a-SiO2/(Ta,Y)Ox/a-HfO2 (Ta:Y = 75:25 in the interlayer) by ML-r²SCAN (remark: a learned potential made the glass; this method failed a lab check; the HfO2 is largely crystalline) => change in threshold voltage -0.17 V
a-SiO2/a-HfO2 (oxide layer: 50% Sn + 50% W, 10.9×10¹⁴ cations/cm²) by ML-r²SCAN (remark: a learned potential made the glass; this method failed a lab check; the HfO2 is largely crystalline) => change in threshold voltage -0.22 V
amorphous SiO2/HfO2 with an oxide layer of Y, at 10.9×10¹⁴ cations/cm² by ML-r²SCAN (remark: a learned potential made the glass; this method failed a lab check; the HfO2 is largely crystalline) => change in threshold voltage -0.39 V
amorphous SiO2/HfO2 with an oxide layer of 50% Hg and 50% Zr by ML-r²SCAN (remark: a learned potential made the glass; this method failed a lab check; the HfO2 is largely crystalline) => change in threshold voltage -0.56 V